These calculated values have been blurred a little, so none is exact

We ran approximate HSE06 on the O_i–Al_La complex in hexagonal lanthanum oxide (space group P-3m1) (remark: the host may rearrange around Al_La–O_i(+2); the host may rearrange around O_i(+2)) and found that its pairing energy (positive means attraction) for Fermi level at the host's own trapped hole's level is 0.02 eV.
When the Li_i–Sr_Hf complex in m-hafnium oxide is calculated with approximate HSE06 (remark: some electrons of Li_i(-1) may be the host's own), the pairing energy (positive means attraction) for E_F at the CBM is -0.1 eV.
We ran approximate HSE06 on the H_i–S_As complex in gallium arsenide and found that its pairing energy (positive means attraction) for (S_As-H_i)^{2+} from S_As^{+} + H_i^{+} is -0.25 eV.
When the Cu_Zn–Cl_O complex in zinc oxide is calculated with approximate HSE06, the pairing energy (positive means attraction) for (Cl_O-Cu_Zn)^{0} from Cl_O^{+} + Cu_Zn^{0} + e⁻ is 0.94 eV.